Estimates, from a fitted model

Columns: ML-estimated formation energy [eV atom⁻¹]; ML-estimated polycrystalline shear modulus [GPa]; ML-estimated Debye characteristic temperature [K]; ML-estimated compression modulus [gigapascals]; ML-estimated atomic volume [Å³/atom]
HBrO3: -0.25 11.4 250 17.3 12.95
Rb2CdSi (P63/mmc): -0.09 7.5 150 15.2 38.5
K8P2S9: -1.23 8.2 220 19.7 27.9
LiCu3H7: 0.02 23.3 390 41.5 7.97
Li2Fe10HgSeO20: -1.61 52 470 157 11.11
Li6Sn2Se5: -1.05 19.1 250 31.0 21.1
ZnTeO4: -1.38 73 470 162 11.24
Co2O3: -1.27 113 620 236 8.95
SnRu: -0.19 66 300 143 18.12
La3TaO7: -3.68 70 400 124 14.93
Ni2MoO5: -1.63 55 460 128 11.24
Eu2GeH8: -0.41 24.1 320 31.7 11.66
CeN2: -1.33 84 450 175 12.97
K4MgF6: -3.25 20.1 360 37.6 16.39
RbAl7: -0.04 28.8 380 53 22.1
Cs2ZrTeO6: -2.31 71 420 112 15.48
NAsO3: -0.80 17.1 280 24.6 14.47
Li4Mg3W: 0.04 18.4 320 33.4 19.50
C4Na2O3: -0.93 14.3 360 28.3 12.97
La0.04Dy0.96CoS2.982: -1.42 46.3 330 88 18.16
CuSb2: -0.03 31.8 240 71 22.9
Ce2Fe2O7: -2.82 75 470 181 12.13
Nb3As5: -0.61 93 440 150 17.84
HoNbS: -1.30 57 290 117 19.49